Surrogate-model predictions for real and hypothetical materials (not calculations).

Calculations on the cubic MgPd(110)/orthorhombic BiF$_3$(101) interface with ML-r2SCAN+rVV10 (remark: this method failed a lab check) yield a work of separation of 1.20 J/m².

With ML-r²SCAN, we obtain for SiO$_2$–La$_2$O$_3$–Ta$_2$O$_5$–B$_2$O$_3$ glass (69.3 mol% SiO$_2$, 17 mol% La$_2$O$_3$, 7.8 mol% Ta$_2$O$_5$, 5.9 mol% B$_2$O$_3$) (remark: a learned potential made the glass) a static dielectric constant of 9.8.